Machine-learning estimates for known or invented materials.

At the ML model of the study of a defect (r2SCAN, against HSE06's band edges) level, a Na interstitial (Naᵢ) in Ba1 Cu1 P1 Te1 Zn1 (Pnma) (remark: further charges may be stable) shows a defect's formation energy in mid-gap, under the growth that favours it of 2.25 eV.

According to ML-r2SCAN with HSE06 band edges, a H interstitial (Hᵢ) in B6 Ba6 O18 Sr1 Zr1 (R3̄) (under the most favorable growth conditions for the defect) (remark: further charges may be stable) has a formation energy with Fermi level in mid gap of 1.27 eV.

At the ML-r2SCAN+rVV10 with HSE06 band edges level, Li substituting for Mg (Li_Mg) in Hg1 Mg2 Te3 (Cc) (under the most favorable growth conditions for the defect) (remark: further charges may be stable) shows a formation energy with Fermi level in mid gap of 0.25 eV.

According to ML-r2SCAN with HSE06 band edges, Se vacancy in Cu2Al2Se3La (C2) (in the growth that favours it most) (remark: further charges may be stable) has a formation energy with Fermi level in mid gap of 2.30 eV.